Within ML-r2SCAN, Ca$_4$NiAl in P4/mmm (remark: probably metallic, and in good metals electrons carry most of the heat) is found to have a κ$_{min}$ of 0.603 W/m·K. Within ML-r2SCAN, NbHf6Zr in Amm2 is found to have a solar absorptance at zero transmittance of 38.7 %. Within ML-r²SCAN shifted to the HSE06 gap, Ba2LaF7 in R3m is found to have a constringence of 96. Within ML-r²SCAN+U shifted to the HSE06 gap, V3(SbO4)4 in P21/c is found to have an estimated onset–gap separation (E$_{onset}$ − E$_{gap}$) of 0.129 eV. La$_2$O$_3$ (lanthanum oxide) in Cmc2$_1$ was studied in ML-r²SCAN shifted to the HSE06 gap, where its lowest photon energy with direct absorption coefficient α$_{dir}$ ≥ 10 μm⁻¹ equals 5.83 eV. NaSnBF$_8$ in P4$_2$/mmc (300 K) was studied in ML-r2SCAN, where its cutoff frequency for 50% of the phonon heat transport equals 49.8 cm⁻¹. W2MoTe4Se2 in P-6m2 was studied in ML-r²SCAN+rVV10, where its c-axis hole effective mass equals 7.2 m_e. the La$_2$SiO$_5$($\bar{1}$01)/Ca(111) interface was studied in ML-r²SCAN+rVV10 (remark: this method failed a lab check), where its effective work of adhesion min(W$_{sep}$, 2γ_metal) equals 0.99 J/m2.